These calculated values have been blurred a little, so none is exact.

Entry for monolayer ZrS2 on RuO2(110): approximate r2SCAN+rVV10 ideal work of separation (unrelaxed) = about 1.0 J m-2.
Turning to a defect pair of Cd substituting for In and Cd substituting for In (CdIn–CdIn) in indium phosphide (InP) (remark: the host may rearrange around Cd_In–Cd_In(0)), the approximate HSE06 metastable (0/1-) level's depth below the conduction band minimum amounts to about 1.53 eV.
Approximate r2SCAN | the Σ3(112) GB of Mo with O_i at site 1 and S_Mo at the loose site (3× cell) | E_seg per defect | about -1.86 eV
This section concerns a defect pair of N substituting for O and F substituting for O (NO–FO) in α-quartz germanium dioxide (No. 152) (remark: the host may rearrange around F_O–N_O(+3); F_O–N_O(+3) may not be converged), whose metastable (3+/2+) level's depth below the conduction band minimum in approximate HSE06 is 4.70 eV.
The approximate HSE06 change in the band-edge discontinuities (silicon minus Si₀.₇₅Ge₀.₂₅) for O_i at the Si/Si₀.₇₅Ge₀.₂₅(001) heterointerface (1.66×10¹⁴ per cm²) (remark: the alloy is an ordered stand-in; a nearly equal site gives another shift) is about -0.07 eV.
Approximate r2SCAN predicts the (2+/1+) level relative to the valence band maximum for a defect pair of F substituting for O and F substituting for O (FO–FO) in monoclinic zirconia to be 3.94 eV.
We report the approximate r2SCAN migration energy barrier along the [0 1 0] direction for Fe hopping between interstitial positions in orthorhombic yttrium fluoride (+3 charge state, unpaired electrons: 5) as 1.6 eV.
With the approximate r2SCAN functional, the band offset shift (In₀.₅Al₀.₅As − In₀.₅Ga₀.₅As) for substitutional Sb on the As site at the In₀.₅Al₀.₅As/In₀.₅Ga₀.₅As(001) interface (1.44×10¹⁴ per cm²) works out to 0.0 eV.
The approximate PBE0 functional places the (7+/5+) level relative to the valence band maximum for a defect pair of Zr substituting for In and C substituting for O (ZrIn–CO) in bixbyite indium oxide (No. 206) (remark: C_O–Zr_In(+7) may not be converged; the host may rearrange around C_O–Zr_In(+5); C_O–Zr_In(+5) may not be converged) at 1.8 eV.
